# Surrogate-model predictions for possibly hypothetical materials

ML-DFT (r2SCAN) run on La₂Th₃B₆C₃ in #141 finished: modulus of rigidity = 69 GPa
ML-r²SCAN+rVV10 run on h-BN monolayer supported on TaS₂ finished: unrelaxed work of adhesion = 0.3 J m-2
ML-RPBE run on InZr₄S₈ in #166, (0001)-oriented surface finished: ΔE_O (RPBE) = 1.1 eV
ML-r²SCAN+rVV10 run on non-crystalline Nb₀.₅₉Hf₀.₃₃Si₀.₀₈Ox (remark: a learned potential made the glass) finished: material density = 5.5 g/cm^3
ML-r²SCAN+rVV10 run on Cs₂TeI₂Br₄ in #139, (105)-oriented surface finished: ionization potential = 6.1 eV
ML-HSE06+D3 run on Hf₃Te₂S₄ in #156 finished: estimated E_g = 0.3 eV
ML-DFT (r2SCAN) run on Li₂YbZn₂Sb₃Pb₂O₁₄ in #15 finished: modulus of rigidity = 58 GPa
ML-r²SCAN with HSE06 band edges run on YGa₂/SiGe(110) (remark: this method failed a lab check) finished: electron barrier height = 0.6 eV